Calculated results with some random noise added

{"formula": "monoclinic HfO2", "sg": "P21/c", "case": "W atom occupying a Hf site beside Ba at a Hf site", "xc": "approximate HSE06", "remark": "the host may rearrange around Ba_Hf(0)", "binding energy (positive if they attract) (between neutral defects) [eV]": 4.7}